# Approximate values from a learned model

RbNd7Pa7VO30 in Fd-3m, cubic / ML-r²SCANh / static dielectric constant ε_0: 22.1
glassy Ge–As–Te (16 at.% Ge, 15 at.% As and 69 at.% Te) / an ML model of a learned potential / mass density: 5.32 g/cm^3